Formula & Symmetry & Functional & Result \\
\hline
calcium bismuth antimonide Ca3Bi2Sb & Immm, orthorhombic & ML-r2SCAN+rVV10 & single-crystal elastic constant C33 71 GPa \\
RhLa4PSe2 & P2/m, monoclinic & ML-r2SCAN+rVV10 & imaginary part of the relative permittivity at 633 nm 6 \\
molybdenum rhenium nitride MoReN & P6_3mc, hexagonal & ML-r2SCAN meta-GGA & zero-point energy correction 58 meV/atom \\
Zr-Ir-Sn compound Zr3Ir2Sn3 & P-62m, hexagonal & ML-r2SCAN meta-GGA & reflectance at a wavelength of 633 nm 56 % \\
barium mercury fluoride Ba3HgF8 & Cm, monoclinic & ML-r2SCAN+U & phonon free energy Fph(200 K) 10 meV/atom \\
Sc-Mn-Sn-Pt compound Sc2Mn4Sn2Pt & P-3m1, trigonal & ML-r2SCAN meta-GGA & imaginary part of the dielectric constant due to interband transitions at 1.25 eV 26 \\
ordered CuGa1.75Al0.25 & P-3m1, trigonal & ML-r2SCAN meta-GGA & reflectance at a wavelength of 633 nm 75 % \\
Hg4BeTe5 & I-4 & ML-r2SCAN+rVV10 & phonon free energy Fph(1000 K) -552 meV/atom \\